At the ML-DFT-r2SCAN level, largely disordered TaY on amorphous ZrO2 with 4.5 O/nm² between them (remark: a learned potential made the glass; this method failed a lab check) shows an effective gate work function φ$_m$,eff of 3.48 eV.
According to ML-DFT-r2SCAN, AlSc on amorphous ZrO2 (remark: a learned potential made the glass; this method failed a lab check) has an effective gate work function φ$_m$,eff of 3.64 eV.
At the ML-DFT-r2SCAN level, a PdW gate on a-Al$_2$O$_3$, with 2 O/nm² at the interface (remark: a learned potential made the glass; this method failed a lab check) shows an effective gate work function φ$_m$,eff of 4.68 eV.
According to ML-DFT-r2SCAN, crystalline Ru3WN4 on amorphous ZrO2 (remark: a learned potential made the glass; this method failed a lab check) has an effective gate work function φ$_m$,eff of 4.23 eV.
According to ML-DFT-r2SCAN, an InNb gate on a-HfSiO$_4$, with 7 O/nm² at the interface (remark: a learned potential made the glass; this method failed a lab check) has an effective gate work function φ$_m$,eff of 4.75 eV.
At the ML-DFT-r2SCAN level, a-Al2O3 with a crystalline LaScN2 metal gate, interfacial oxygen 7 nm⁻² (remark: a learned potential made the glass; this method failed a lab check) shows an effective gate work function φ$_m$,eff of 4.20 eV.
At the ML-DFT-r2SCAN level, a Ru$_3$Ca gate on a-ZrO$_2$ (remark: a learned potential made the glass; this method failed a lab check) shows an effective gate work function φ$_m$,eff of 3.60 eV.
According to ML-DFT-r2SCAN, a Ru$_3$Al gate on a-ZrO$_2$ (remark: a learned potential made the glass; this method failed a lab check) has an effective gate work function φ$_m$,eff of 4.30 eV.